Task: estimate the ML-r2SCAN+U+rVV10 result for Co(PF6)2 (P-1).
Answer: electron density of states mass 28 m_e

Task: estimate the ML-r2SCAN+U result for eight-layer shifted hexagonal perovskite Ba₈CoNb₆O₂₄.
Answer: electron density of states mass 1.42 m_e

Task: estimate the ML-r2SCAN+U+rVV10 result for orthorhombic Br6 K2 V1 (Immm, No. 71).
Answer: electron density of states mass 1.84 m_e

Q: What does ML-r2SCAN meta-GGA give for BaGe(CO3)2 (C2/c)?
A: The electron density of states mass is 4.7 m_e.